Machine-learning estimates, not calculations

| Crystal | Space group | System | Method | Remark | Result |
|---|---|---|---|---|---|
| MgO | - | Ag(Mg) diffusing via V(Mg) with charge -2, rock-salt | ML-predicted HSE06 | - | migration enthalpy 2.1 eV |
| hexagonal La2O3 | P-3m1 | interstitial Fe next to interstitial vanadium (V, which isn't a vacancy) | estimated hybrid DFT (HSE06) | shallow levels aren't counted | transition level below conduction band (+6/+5) 4.34 eV |
| zircon-type ZrSiO4 | - | Mo_Zr substitution paired with a N atom at an interstitial site | ML-estimated HSE06 | - | binding energy (positive if they attract) (Mo_Zr(+2) + N_i(0) → Mo_Zr–N_i(+2)) 0.46 eV |
| cubic BAs | F-43m | V_B-Na_i complex | estimated HSE06 | - | binding energy when E_F lies at mid-gap 1.84 eV |
| zinc-blende GaAs | F-43m | nearest-neighbour pair of a single C interstitial and one H atom in an interstitial position | surrogate HSE06 | - | energy lowering upon pairing, C_i(-1) + H_i(+1) → C_i–H_i(0) 1.87 eV |
| fluorite CeO2 | - | nearest-neighbour pair of Sn at a site normally held by Ce and the V_Ce defect | estimated HSE06 | - | pair binding energy at total charge +1 0.5 eV |
| monoclinic Ga2O3 | - | Hf_Ga-W_Ga complex | estimated HSE06 | - | neutral binding energy 0.07 eV |
| C | Fd-3m | nearest-neighbor pair of interstitial Cl and a C_i interstitial | ML-HSE06 | shallow levels aren't counted | +1/0 level below the conduction band minimum 3.11 eV |
| bixbyite In2O3 | - | nearest-neighbor pair of W at an In site and Be at an In site | ML-HSE06 | - | binding energy (positive if they attract) (between neutral defects) 2.91 eV |
| wurtzite GaN | - | Mn on Ga's site next to interstitial Fe | ML-HSE06 | - | Fermi-level-dependent binding energy at the valence band's top -0.58 eV |
| theta-Al2O3 | - | Sn at an Al site next to a Li_i interstitial | ML-HSE06 | - | binding energy (positive if they attract) (between neutral defects) 2.54 eV |
| SiC | F-43m | Ta hopping via vacancies, 3C, on C's site, paired with a vacancy of C, charge +4 | estimated r2SCAN | - | migration barrier 5.63 eV |
| wurtzite AlN | - | nearest-neighbor pair of Hf replacing an Al atom and As in place of one N atom | surrogate HSE06 | - | complex binding energy, As_N(+3) + Hf_Al(+1) → As_N–Hf_Al(+4) -1.02 eV |
| InGaAs2 | - | interstitial Cr atom in charge state +2, ordered zinc-blende | surrogate r2SCAN | - | long-range migration barrier 0.56 eV |
| Cu2O | Pn-3m | complex of Ga substituting for Cu and substitutional La on the Cu sublattice | ML-estimated HSE06 | - | energy lowering upon pairing, Ga_Cu(0) + La_Cu(0) → Ga_Cu–La_Cu(0) 0.29 eV |
| ZnS | F-43m | Ru migration by the interstitial mechanism, zinc-blende, charge +1 | estimated r2SCAN | - | diffusion barrier 0.75 eV |